Neural-network predictions for possibly hypothetical materials (not simulated directly).

Task: estimate the ML-r2SCAN+rVV10 result for a neutral vacancy on the Se sublattice in Zn4UBaRb2As2Se5 in P-1, triclinic (Se-rich).
Answer: formation energy 3.68 eV

Task: estimate the ML-r2SCAN+rVV10 result for a neutral vacancy on the Se sublattice in mercury gallium selenide HgGa2Se3 in Pmma, orthorhombic (Se-rich).
Answer: formation energy 1.94 eV